Predictions of a model fitted to DFT for materials that may not exist.

compound  theory  remark  result
amorphous Al$_{0.36}$Mg$_{0.35}$Ta$_{0.15}$Si$_{0.14}$O$_{1.55}$  ML-r2SCAN meta-GGA  a learned potential made the glass  estimated energy gap including band tails 4.10 eV
amorphous aluminum scandium titanium oxynitride (Al$_{0.71}$Sc$_{0.21}$Ti$_{0.08}$O$_{1.405}$N$_{0.09}$)  ML-HSE06 hybrid DFT  a learned potential made the glass  estimated energy gap including band tails 4.18 eV
amorphous S$_{0.72}$Ga$_{0.21}$Se$_{0.07}$  ML-HSE06 hybrid DFT  a learned potential made the glass  estimated band gap (tail states excluded) 2.19 eV
amorphous Si74Ta23Al3 oxide  ML-r2SCAN meta-GGA  a learned potential made the glass  estimated energy gap including band tails 4.08 eV
amorphous Se$_{0.45}$Si$_{0.27}$Te$_{0.2}$Ga$_{0.08}$  ML-r2SCAN+D3  a learned potential made the glass  estimated band gap (tail states excluded) 1.80 eV
amorphous Si68Mg32 oxynitride with 29% N  ML-HSE06 hybrid DFT  a learned potential made the glass  estimated energy gap including band tails 4.39 eV
amorphous silicon tantalum oxynitride (Si$_{0.58}$Ta$_{0.42}$O$_{1.223}$N$_{0.658}$)  ML-HSE06 hybrid DFT  a learned potential made the glass  estimated energy gap including band tails 3.26 eV
amorphous Si53Sc30Mg17 oxynitride with 34% N  ML-r2SCAN meta-GGA  a learned potential made the glass  estimated energy gap including band tails 3.16 eV
amorphous As55La45 oxide  ML-r2SCAN meta-GGA  a learned potential made the glass  estimated energy gap including band tails 3.80 eV
amorphous Se$_{0.53}$Ga$_{0.4}$Si$_{0.07}$  ML-r2SCAN+D3  a learned potential made the glass  estimated band gap (tail states excluded) 2.02 eV
amorphous germanium tantalum aluminum oxynitride (Ge$_{0.58}$Ta$_{0.22}$Al$_{0.2}$O$_{1.589}$N$_{0.28}$)  ML-HSE06 hybrid DFT  a learned potential made the glass  estimated energy gap including band tails 3.92 eV
amorphous Si72Ni28 oxynitride with 14% N  ML-HSE06 hybrid DFT  a learned potential made the glass  estimated energy gap including band tails 4.18 eV
amorphous magnesium silicon scandium oxynitride (Mg$_{0.49}$Si$_{0.31}$Sc$_{0.2}$O$_{1.079}$N$_{0.221}$)  ML-r2SCAN meta-GGA  a learned potential made the glass  estimated energy gap including band tails 3.34 eV
amorphous S$_{0.49}$Ge$_{0.31}$Se$_{0.1}$Sb$_{0.06}$Si$_{0.04}$  ML-r2SCAN+D3  a learned potential made the glass  estimated band gap (tail states excluded) 1.98 eV
amorphous Si$_{0.54}$Ta$_{0.25}$Y$_{0.14}$Ti$_{0.07}$O$_{2.06}$  ML-r2SCAN meta-GGA  a learned potential made the glass  estimated energy gap including band tails 3.60 eV
amorphous Ta45Si44Mg11 oxynitride with 33% N  ML-r2SCAN meta-GGA  a learned potential made the glass  estimated energy gap including band tails 2.50 eV